1. amorphous HfO$_2$ covered by crystalline WAlC$_2$, with 7 O/nm² at the interface: ML-r²SCAN (remark: a learned potential made the glass; this method failed a lab check) gate electrode EWF 4.12 eV
2. amorphous HfO$_2$ covered by La$_3$Sb: ML-r²SCAN (remark: a learned potential made the glass; this method failed a lab check) gate electrode EWF 3.26 eV
3. amorphous ZrO$_2$ covered by largely disordered Zn$_3$Ga: ML-r²SCAN (remark: a learned potential made the glass; this method failed a lab check) gate electrode EWF 3.89 eV
4. amorphous SiO$_2$ covered by Mn$_3$Co: ML-r²SCAN (remark: a learned potential made the glass; this method failed a lab check) gate electrode EWF 4.29 eV